Rough figures, taken from calculations and perturbed at random

Task: estimate the approximate HSE06 result for a magnesium–vacancy defect pair (Mg_Ga–V_N) in α-GaN.
Answer: binding energy (positive if they attract) (Mg_Ga(-1) + v_N(+1) → Mg_Ga–v_N(0)) 1 eV

Task: estimate the approximate HSE06 result for a hafnium–fluorine defect pair (Hf_Si–F_i) in low quartz (SiO2) (remark: Hf_Si–F_i(+1) can rearrange into a lower defect; Hf_Si–F_i can rearrange into a lower defect; the host may rearrange around Hf_Si–F_i(+1); F_i(+1) can rearrange into a lower defect; F_i can rearrange into a lower defect).
Answer: binding energy (positive if they attract) (Hf_Si(0) + F_i(+1) → Hf_Si–F_i(+1)) 0.71 eV